Compound  Space group  System  Functional  Remark  Result
Ta₀.₄₆Al₀.₄₅Y₀.₀₉Ox glass  -  -  ML-r2SCAN with HSE06's shift  a learned potential made the glass; this method failed a lab check  estimated Tauc bandgap E_g 4.95 eV
SrZnF₄(001) deposited on Ba₂NF(10-14)  -  -  ML-r2SCAN+rVV10  this method failed a lab check  interfacial work of separation 1.00 J m⁻²
Co₃YO₆  #148  cobalt vacancy, optimal growth conditions for forming the defect  ML-r2SCAN with HSE06 band edges  further charges may be stable  formation energy ΔE_f with the Fermi level at the center of the bandgap 3.17 eV
C₇H₄IN  #14  nitrogen-on-hydrogen antisite, optimal growth conditions for forming the defect  ML-r2SCAN with HSE06 band edges  further charges may be stable  formation energy ΔE_f with the Fermi level at the center of the bandgap 0.55 eV
HfGeO4  I41/a  -  ML-r2SCAN, quasi-harmonic to first order  -  mean linear thermal expansion coefficient at 300 K from r2SCAN 4.7 ppm/K
Ca5In4S3O20  R-3m  -  ML-r2SCAN+U  -  formation energy from the elements -2.30 eV/atom
C₁₁H₁₅N₃OS  #2  -  ML-r2SCAN meta-GGA  -  static dielectric constant 4.06
AgInSnS₄  #82  evaluated at temperature T = 300 K  ML-r2SCAN+rVV10  -  isotopically pure lattice thermal conductivity 1.98 W/m·K
wolframite-type InTaO₄(010)–NiAl(110) interface  -  -  ML-r2SCAN+rVV10  this method failed a lab check  interfacial work of separation 1.49 J m⁻²
Ba₂O₂(O₂)  #12  -  ML-r2SCAN meta-GGA  -  optical dielectric constant 3.35
Y₄COS₂  #10  neutral oxygen vacancy, at the O-rich extreme  ML-r2SCAN meta-GGA  -  defect formation enthalpy ΔH_f 6.42 eV
Sc₃Mo₂Tl₂Ti₈  #187  -  ML-r2SCAN meta-GGA  -  B_0 105 GPa
Ti₂TeS₂  #11  -  ML-r2SCAN meta-GGA  -  formation energy from the elements -1.34 eV/atom
silicon aluminum zinc lanthanum oxynitride glass (Si₀.₆₁Al₀.₂₅Zn₀.₀₇La₀.₀₇O₀.₉₂₂N₀.₅₆₅)  -  -  ML-r2SCAN+rVV10  a learned potential made the glass  formation energy E_f -2.26 eV/atom
CsGd(NH2)4  P21/c  -  ML-HSE06 hybrid DFT  -  estimated energy gap 4.13 eV
Ba₀.₇₈Si₀.₂₂Ox glass  -  -  ML-r2SCAN+rVV10  a learned potential made the glass  formation energy E_f -3.08 eV/atom
(11-24) Sr₃(BO₃)As surface  #194  from the bulk band edges  ML-r2SCAN meta-GGA  -  ionization potential 2.99 eV
CrSi in contact with InP(100)  -  -  ML-r2SCAN meta-GGA  -  γ_int 1.51 J m⁻²
Fe₅Ge₂B  #140  -  ML-r2SCAN meta-GGA  -  modulus of rigidity 67 GPa
BaLa₁₂W₂TcS₂₄  #46  -  ML-r2SCAN meta-GGA  -  formation energy from the elements -2.09 eV/atom
InWO₄  #65  -  ML-HSE06 hybrid DFT  -  formation energy from the elements -1.87 eV/atom
Cr₃Co₂SiC  #227  -  ML-DFT (PBEsol)  -  B_0 285 GPa
rhombohedral MoS₂(0001)/La₂O₂Te(102)  -  -  ML-r2SCAN+rVV10 with HSE06 band edges  -  ΔE_v (MoS₂ relative to La₂O₂Te) -0.94 eV
PdHfPt₄Ga₂  #187  -  ML-r2SCAN meta-GGA  -  modulus of rigidity 60 GPa